Estimates, from a fitted model

# ML-estimated Debye temperature [kelvin]; ML-estimated total thermal conductivity [W/(m K)]; ML-estimated compression modulus [GPa]; ML-estimated volume per atom V₀ [Å³]
TaAl0.85C0.15Ni2 286 10 200 12.92
SrP3Pt 322 3.7 100 19.82
EuCuIn 205 16 48 24.1
MgNiBi3 152 10 52 24.9
PdMn(CO3)2 437 5.1 100 10.60
Cs3Zn2SbO6 247 1.1 56 18.59
SrCu2As1.2Sb0.8 233 13 64 20.4
Cr15Co2S15 (Pm-3m, #221) 358 2.6 90 15.76
AgLuZr4 239 11 90 23.1
Ca3.43Er0.57Bi3 187 1.0 42 31.5
Na0.9K0.1PWO6 391 2.6 62 13.04
ErGeCu 342 6.0 100 18.31
Mn0.02Fe0.98CoAu 270 35 160 13.63
Re0.9Fe0.1B2 711 55 350 8.94
Na3Ag4Se4 197 0.61 40 22.2
YbPt2As 197 8 150 17.59
Ti0.9Zr0.1 356 16 100 18.15
TeAsNi 286 23 90 18.66
Cs3SiTe3 114 0.53 12 44.1
Y2Mn21Ga6 397 5.8 100 14.48
SrCu2Al 259 44 54 21.2
RbPd2 191 27 70 21.3
Rb2Sb 134 0.69 15 43.3
PHf2S2N3 368 5.9 120 14.98
O4RhSr1.97Ba0.03 425 2.9 150 13.73
LaGa2Ni2 (Cmme, #67) 227 15 90 17.78
Ce2Sb5 (P2_1/m, #11) 210 4.8 58 28.6
Al3Cr3Cu2Ni 452 7.0 130 13.20
LuMn6Si6 624 6.6 170 12.90
TbW4Al8 420 12 150 16.37
In2Si 196 34 52 23.9
Sc2InAg3S6 249 0.68 67 20.2